| Compound | Symmetry | System | Functional | Ionization potential (IP) [eV] |
|---|---|---|---|---|
| ScGaN$_{2}$ (scandium gallium nitride) | Pna2$_{1}$ | (100) surface plane | ML-r2SCAN | 4.43 |